Output of a DFT surrogate for possibly hypothetical materials (not first-principles results):

We ran ML-r2SCAN meta-GGA on SrSnB2S6 [R-3, #148] and found that its conduction-band effective mass is 0.76 mₑ.

We ran ML-r²SCAN with HSE06 band edges on the CoSn2/SiGe(110) contact (remark: this method failed a lab check) and found that its electron Schottky barrier is 0.76 eV.

We ran ML-r²SCAN with HSE06 band edges on CaAl2 on ZnTe(001) (remark: this method failed a lab check) and found that its electron Schottky barrier is 0.66 eV.

When the rhombohedral Ge4As2Te7(0001)/cubic BeS(111)A interface, fit 2 is calculated with ML-r²SCAN+rVV10 (remark: this method failed a lab check), the work of separation W_sep is 0.39 J/m².

When YMgScS4 [Imma, #74] is calculated with ML-r2SCAN meta-GGA, the K0 is 71 GPa.

When Li6Mn5Co4Ag3Cl28 [Pccm, #49] is calculated with ML-r²SCAN+U+rVV10, the predicted bandgap is 2.44 eV.

When a V(O) center in HfZr2TiO8 [P2_1, #4] is calculated with ML-r²SCAN with HSE06 band edges (remark: further charges may be stable), the (+1/0) level relative to the valence band maximum is 4.00 eV.

When a V(Al)^{0} center in Al2Ti4N3 [P-3m1, #164] (Al-rich conditions) is calculated with ML-r2SCAN meta-GGA, the formation enthalpy is 1.56 eV.